ML-r2SCAN+U predicts that Ba4CaMn2MoO12 [R3m] has a distance to the next conduction band of its spin of 0.02 eV. ML-r2SCAN+U gives Na3FeSn3O9 [C2] a distance to the next conduction band of its spin of 0.21 eV.